## Zn0.3125Mg0.6875S0.625Se0.375–silicon heterointerface grown on Si(110)
ML-HSE06+SOC results
remark: this method failed a lab check
conduction-band edge of Si above that of Zn0.3125Mg0.6875S0.625Se0.375: -0.34 eV

## GaAs0.125P0.875/Hg0.5Zn0.5S on In0.25Al0.75As(001)
ML-HSE06+SOC results
remark: this method failed a lab check
conduction-band edge of Hg0.5Zn0.5S above that of GaAs0.125P0.875: -0.69 eV

## ZnS0.25Te0.75/In0.875Ga0.125As0.875Sb0.125 on InP(001)
ML-HSE06+SOC results
remark: this method failed a lab check
conduction-band edge of In0.875Ga0.125As0.875Sb0.125 above that of ZnS0.25Te0.75: -1.17 eV

## Ga0.5625Al0.4375As–Hg0.3125Zn0.6875S0.75Te0.25 heterointerface grown on AlAs0.4375P0.5625(001)
ML-HSE06+SOC results
remark: this method failed a lab check
conduction-band edge of Hg0.3125Zn0.6875S0.75Te0.25 above that of Al0.4375Ga0.5625As: -0.81 eV

## InAs/MgSe on InP(001)
ML-HSE06+SOC results
remark: this method failed a lab check
conduction-band edge of MgSe above that of InAs: 1.22 eV

## In0.0625Al0.4375Ga0.5N/Al0.9375Ga0.0625N on GaN(0001)
ML-HSE06+SOC results
remark: this method failed a lab check
conduction-band edge of Al0.9375Ga0.0625N above that of In0.0625Al0.4375Ga0.5N: 0.94 eV

## InP0.3125As0.6875–Hg0.6875Zn0.3125S0.875Te0.125 heterointerface grown on InP(110)
ML-HSE06+SOC results
remark: this method failed a lab check
conduction-band edge of Hg0.6875Zn0.3125S0.875Te0.125 above that of InAs0.6875P0.3125: -0.46 eV

## gallium antimonide–Al0.4375Ga0.5625As0.3125Sb0.6875 heterointerface grown on InP(001)
ML-HSE06+SOC results
remark: this method failed a lab check
conduction-band edge of Al0.4375Ga0.5625As0.3125Sb0.6875 above that of GaSb: 0.09 eV

## In0.75Ga0.25As/Zn0.5625Cd0.1875Mg0.25S0.3125Se0.6875 on In0.5Al0.5As0.5P0.5(001)
ML-HSE06+SOC results
remark: this method failed a lab check
conduction-band edge of Zn0.5625Cd0.1875Mg0.25S0.3125Se0.6875 above that of In0.75Ga0.25As: 0.67 eV

## aluminum antimonide–Al0.625Ga0.375P0.0625Sb0.9375 heterointerface grown on InP(001)
ML-HSE06+SOC results
remark: this method failed a lab check
conduction-band edge of Al0.625Ga0.375P0.0625Sb0.9375 above that of AlSb: 0.06 eV

## GaSb0.6875As0.3125–aluminum arsenide heterointerface grown on InAs(001)
ML-HSE06+SOC results
remark: this method failed a lab check
conduction-band edge of AlAs above that of GaAs0.3125Sb0.6875: 0.17 eV

## silicon–Si0.25Ge0.6875Sn0.0625 heterointerface grown on Si0.5Ge0.5(001)
ML-HSE06+SOC results
remark: this method failed a lab check
conduction-band edge of Si0.25Ge0.6875Sn0.0625 above that of Si: 0.55 eV

## Si/Ge0.96875Sn0.03125 on Si0.1875Ge0.8125(001)
ML-HSE06+SOC results
remark: this method failed a lab check
conduction-band edge of Ge0.96875Sn0.03125 above that of Si: 0.71 eV

## Al0.6875In0.3125As–Ga0.5625In0.4375As heterointerface grown on ZnSe(110)
ML-HSE06+SOC results
remark: this method failed a lab check
conduction-band edge of In0.4375Ga0.5625As above that of In0.3125Al0.6875As: -0.38 eV

## Ga0.9375Al0.0625As–In0.0625Al0.9375P0.625Sb0.375 heterointerface grown on In0.25Al0.75As(001)
ML-HSE06+SOC results
remark: this method failed a lab check
conduction-band edge of In0.0625Al0.9375P0.625Sb0.375 above that of Al0.0625Ga0.9375As: 0.17 eV

## Ga0.9375In0.0625As–gallium arsenide heterointerface grown on In0.375Al0.625As(001)
ML-HSE06+SOC results
remark: this method failed a lab check
conduction-band edge of GaAs above that of In0.0625Ga0.9375As: 0.08 eV

## Cd0.4375Mg0.5625S0.9375Se0.0625–In0.125Al0.875As0.4375Sb0.5625 heterointerface grown on InP(001)
ML-HSE06+SOC results
remark: this method failed a lab check
conduction-band edge of In0.125Al0.875As0.4375Sb0.5625 above that of Cd0.4375Mg0.5625S0.9375Se0.0625: 0.52 eV

## gallium arsenide–Ga0.8125Al0.1875As heterointerface grown on AlAs(110)
ML-HSE06+SOC results
remark: this method failed a lab check
conduction-band edge of Al0.1875Ga0.8125As above that of GaAs: 0.12 eV

## gallium antimonide–MgTe0.125Se0.875 heterointerface grown on InP(001)
ML-HSE06+SOC results
remark: this method failed a lab check
conduction-band edge of MgSe0.875Te0.125 above that of GaSb: 0.08 eV

## Al0.5625In0.4375As–GaSb0.4375As0.5625 heterointerface grown on InP(001)
ML-HSE06+SOC results
remark: this method failed a lab check
conduction-band edge of GaAs0.5625Sb0.4375 above that of In0.4375Al0.5625As: -0.16 eV

## In0.25Ga0.75As0.125P0.875–aluminum arsenide heterointerface grown on GaAs(001)
ML-HSE06+SOC results
remark: this method failed a lab check
conduction-band edge of AlAs above that of In0.25Ga0.75As0.125P0.875: -0.13 eV

## Al0.6875Ga0.3125As0.1875Sb0.8125/In0.9375Al0.0625As0.9375Sb0.0625 on In0.625Al0.375As(001)
ML-HSE06+SOC results
remark: this method failed a lab check
conduction-band edge of In0.9375Al0.0625As0.9375Sb0.0625 above that of Al0.6875Ga0.3125As0.1875Sb0.8125: -1.13 eV

## Si0.78125Ge0.15625Sn0.0625–AlP0.125As0.875 heterointerface grown on GaAs(001)
ML-HSE06+SOC results
remark: this method failed a lab check
conduction-band edge of AlAs0.875P0.125 above that of Si0.78125Ge0.15625Sn0.0625: 0.31 eV

## gallium arsenide–Ga0.125In0.875P heterointerface grown on In0.125Ga0.875As(001)
ML-HSE06+SOC results
remark: this method failed a lab check
conduction-band edge of In0.875Ga0.125P above that of GaAs: -0.07 eV

## germanium–InP0.625As0.375 heterointerface grown on Ge(001)
ML-HSE06+SOC results
remark: this method failed a lab check
conduction-band edge of InAs0.375P0.625 above that of Ge: -0.25 eV

## InP0.9375As0.0625–In0.25Al0.25Ga0.5As heterointerface grown on Hg0.4375Mg0.5625Se(001)
ML-HSE06+SOC results
remark: this method failed a lab check
conduction-band edge of In0.25Al0.25Ga0.5As above that of InAs0.0625P0.9375: 0.06 eV

## In0.1875Al0.8125As0.875Sb0.125/Hg0.125Mg0.875S on InP(001)
ML-HSE06+SOC results
remark: this method failed a lab check
conduction-band edge of Hg0.125Mg0.875S above that of In0.1875Al0.8125As0.875Sb0.125: -0.33 eV

## Al0.625In0.375P–gallium phosphide heterointerface grown on AlP(001)
ML-HSE06+SOC results
remark: this method failed a lab check
conduction-band edge of GaP above that of In0.375Al0.625P: 0.38 eV

## In0.25Al0.5625Ga0.1875As–aluminum arsenide heterointerface grown on Ge(110)
ML-HSE06+SOC results
remark: this method failed a lab check
conduction-band edge of AlAs above that of In0.25Al0.5625Ga0.1875As: -0.11 eV

## In0.3125Al0.6875As0.0625P0.9375–InP0.375As0.625 heterointerface grown on GaAs(001)
ML-HSE06+SOC results
remark: this method failed a lab check
conduction-band edge of InAs0.625P0.375 above that of In0.3125Al0.6875As0.0625P0.9375: -0.47 eV

## Sn0.0625Ge0.9375–GaSb0.5As0.5 heterointerface grown on InP(110)
ML-HSE06+SOC results
remark: this method failed a lab check
conduction-band edge of GaAs0.5Sb0.5 above that of Ge0.9375Sn0.0625: 0.47 eV

## In0.25Ga0.75As0.3125Sb0.6875/InP on GaP0.25Sb0.75(110)
ML-HSE06+SOC results
remark: this method failed a lab check
conduction-band edge of InP above that of In0.25Ga0.75As0.3125Sb0.6875: -0.24 eV